Estimates for ideal, clean interfaces

1. Al3Sc(111) on OsB2(210) (ruthenium diboride structure): ML-predicted r2SCAN+rVV10 (remark: this method has passed no lab check, and failed one on pairs that react) work of separation 2.97 J/m²
2. WSe2(0001)/tetragonal PbTiO3(100) stack: ML-predicted r2SCAN+rVV10 work of separation 0.45 J/m²
3. Nb-ended Nb2AlC(0001)/Ga(010) interface: ML-predicted r2SCAN+rVV10 (remark: this method has passed no lab check, and failed one on pairs that react) work of separation 3.92 J/m²
4. Mg4Ta2O9(0001)/ThO2(111) stack: ML-predicted r2SCAN+rVV10 work of separation 0.86 J/m²
5. TaB(101)/Ti(0001) interface: ML-predicted r2SCAN+rVV10 (remark: this method has passed no lab check, and failed one on pairs that react) work of separation 4.93 J/m²
6. LiPb(11-20)/Ti3Ge(110) stack: ML-predicted r2SCAN+rVV10 work of separation 1.62 J/m²
7. LaRu2(111)/Mo2GaC(0001) stack: ML-predicted r2SCAN+rVV10 work of separation 3.44 J/m²
8. Pm-3m YMg(100) on P-31m SrSb2O6(10-12): ML-predicted r2SCAN+rVV10 (remark: this method failed a lab check: work of separation) work of separation 4.11 J/m²
9. VNi3(112)/Zr3O(0001) stack: ML-predicted r2SCAN+rVV10 work of separation 4.76 J/m²
10. Cu(111) on N-ended Ti3AlN(111) (antiperovskite structure): ML-predicted r2SCAN+rVV10 (remark: this method has passed no lab check, and failed one on pairs that react) work of separation 2.65 J/m²
11. cubic NbN(100)/Mg2SiO4(100) stack: ML-predicted r2SCAN+rVV10 (remark: this method failed a lab check: work of separation) work of separation 1.3 J/m²
12. monoclinic Al2O3(100)/TiPtGe(110) stack: ML-predicted r2SCAN+rVV10 work of separation 0.94 J/m²